# Machine-learning estimates for materials that may not exist (not first-principles results)

- MgCuO2 in Cmcm, Mg migration by the vacancy mechanism, charge: 2, path: the easiest: ML-r2SCAN on a learned potential's paths diffusion barrier 1.1 eV
- trigonal Rb<sub>2</sub>BaNpTe<sub>4</sub> in P-31m, 300 K: ML-r2SCAN meta-GGA isotopically pure lattice thermal conductivity 1.4 W/m·K
- SiO<sub>2</sub>/HfO<sub>2</sub> (amorphous, oxide dipole layer with Bi/Po = 75/25): ML-r2SCAN meta-GGA (remark: a learned potential made the glass; this method failed a lab check; the HfO2 is largely crystalline) threshold voltage shift -0.80 V
- hexagonal gallium arsenide in P6<sub>3</sub>mc, Ga self-interstitial (Ga<sub>i</sub>): ML-HSE06 hybrid DFT (remark: further charges may be stable) donor level (+1/0) above E<sub>v</sub> 1.4 eV